LaGa₀.₇₅Sc₀.₂₅O₃/YScO₃ heterostructure, strained to K₀.₅Ag₀.₅Nb₀.₇₅Sb₀.₂₅O₃ (001)
functional: an ML model of a dielectric-dependent hybrid+SOC
remark: this method failed a lab check
barrier height for electrons going from LaGa₀.₇₅Sc₀.₂₅O₃ to YScO₃: 0.25 eV

amorphous Si62Ca29Ni9 oxide
functional: ML-r²SCAN
remark: a learned potential made the glass
static k value: 7.05